Estimated by a model fitted to DFT

{"compound": "TaN(11-20) [P-62m] covered by cubic ScSe(100)", "method": "ML-r2SCAN+rVV10", "work of separation [J/m²]": 2.3}
{"compound": "trigonal MgCl2(0001) covered by rhombohedral YOF(0001)", "method": "ML-r2SCAN+rVV10", "work of separation [J/m²]": 0.3}
{"compound": "hexagonal Ti3Al(0001) covered by trigonal PtSe2(0001)", "method": "ML-r2SCAN+rVV10", "work of separation [J/m²]": 2}
{"compound": "cubic AlSb(111)B covered by cubic FeNi3(111)", "method": "ML-r2SCAN+rVV10", "remark": "this method failed a lab check: work of separation", "work of separation [J/m²]": 2.6}
{"compound": "tetragonal CuInSe2(101) covered by tetragonal CaHI(001)", "method": "ML-r2SCAN+rVV10", "work of separation [J/m²]": 0.2}
{"compound": "monoclinic Li3TaO4(001) covered by tetragonal LaCuOSe(100)", "method": "ML-r2SCAN+rVV10", "work of separation [J/m²]": 0.8}
{"compound": "tetragonal K2HgO2(001) covered by cubic TaN(100)", "method": "ML-r2SCAN+rVV10", "remark": "this method failed a lab check: work of separation", "work of separation [J/m²]": 0.5}
{"compound": "cubic TmIn3(110) covered by rhombohedral Ni3C(01-12)", "method": "ML-r2SCAN+rVV10", "work of separation [J/m²]": 3.4}
{"compound": "hexagonal YGa2(10-11) covered by orthorhombic IrSi(010)", "method": "ML-r2SCAN+rVV10", "work of separation [J/m²]": 2.8}
{"compound": "hexagonal Zn(0001) covered by cubic ZrN(100)", "method": "ML-r2SCAN+rVV10", "work of separation [J/m²]": 1.7}
{"compound": "rhombohedral BaTiF6(10-10) covered by tetragonal TaAs(001)", "method": "ML-r2SCAN+rVV10", "remark": "this method failed a lab check: work of separation", "work of separation [J/m²]": 0.8}
{"compound": "Pm-3m VIr3(111) on Pm-3m HfIr3(100)", "method": "ML-r2SCAN+rVV10", "work of separation [J/m²]": 5.5}
{"compound": "tetragonal MnPt(110) covered by cubic InTe(100)", "method": "ML-r2SCAN+rVV10", "work of separation [J/m²]": 1.8}
{"compound": "cubic ZnTe(110) covered by rhombohedral PdCoO2(01-12)", "method": "ML-r2SCAN+rVV10", "remark": "this method failed a lab check: work of separation", "work of separation [J/m²]": 0.9}
{"compound": "hexagonal GaN(10-10) covered by tetragonal SrCu2O2(100)", "method": "ML-r2SCAN+rVV10", "work of separation [J/m²]": 1.7}
{"compound": "Al3Sc(111)/LaOBr(001) (matlockite type) interface", "method": "ML-r2SCAN+rVV10", "remark": "this method failed a lab check: a work of adhesion's change between two substrates", "work of separation [J/m²]": 0.3}
{"compound": "cubic Al(111) covered by tetragonal WSi2(001)", "method": "ML-r2SCAN+rVV10", "work of separation [J/m²]": 2.4}
{"compound": "trigonal Se(10-10) covered by trigonal Ag2BaS2(0001)", "method": "ML-r2SCAN+rVV10", "work of separation [J/m²]": 0.5}
{"compound": "Fm-3m Pd(111) on Fm-3m BaF2(111)", "method": "ML-r2SCAN+rVV10", "remark": "this method failed a lab check: work of separation", "work of separation [J/m²]": 0.6}
{"compound": "orthorhombic YAlO3(110) covered by hexagonal V2GaC(0001)", "method": "ML-r2SCAN+rVV10", "remark": "this method failed a lab check: work of separation", "work of separation [J/m²]": 2}
{"compound": "cubic LiH(100) covered by cubic BaSnO3(100)", "method": "ML-r2SCAN+rVV10", "work of separation [J/m²]": 1.6}
{"compound": "cubic RbF(100) covered by orthorhombic VB(010)", "method": "ML-r2SCAN+rVV10", "remark": "this method failed a lab check: work of separation", "work of separation [J/m²]": 0.6}
{"compound": "tetragonal HfSiO4(100) covered by tetragonal ScPO4(100)", "method": "ML-r2SCAN+rVV10", "work of separation [J/m²]": 2.4}
{"compound": "HfO2(011) [Pbca] covered by tetragonal CuAlS2(101)", "method": "ML-r2SCAN+rVV10", "work of separation [J/m²]": 1.8}